Predictions of a model fitted to DFT for possibly hypothetical materials:

Crystal  Space group  System  Theory  Migration barrier Em [eV]
Sn2Mg4N  I41/amd  Sn_{i} diffusion, path: the easiest  ML-r2SCAN on a learned potential's paths  0.37
MgAl2GeAs4  Pmn21  Al migration by the interstitial mechanism, charge: 3, path: the easiest  ML-HSE06 on a learned potential's paths  0.94
CoNi3Mg2  P-31m  Ni vacancy hopping, path: the easiest  ML-r2SCAN on a learned potential's paths  1.14
tellurium (Te)  P63/mmc  Te_{i} diffusion, path: the easiest  ML-r2SCAN on a learned potential's paths  0.01
titanium disilicide (TiSi2)  Cmcm  Si vacancy hopping, path: the easiest  ML-r2SCAN on a learned potential's paths  0.33
K2CsSi2NH4F20  P21  Si_{i} diffusion, ion charge: 2, path: the easiest  ML-r2SCAN on a learned potential's paths  1.09
Fe4OBr6  P63mc  Fe_{i} diffusion, ion charge: 2, path: the easiest  ML-HSE06 on a learned potential's paths  1.00
sodium orthotantalate (Na3TaO4)  C2/c  Na vacancy hopping, ion charge: 1, path: the easiest  ML-r2SCAN on a learned potential's paths  0.43